Surrogate-model predictions for real and hypothetical materials (not first-principles results):

ML-HSE06 predicts that Hf$_7$Mg$_{21}$Sc$_{28}$Cu$_5$Si$_3$ (No. 123) has an estimated band gap of 0.00 eV.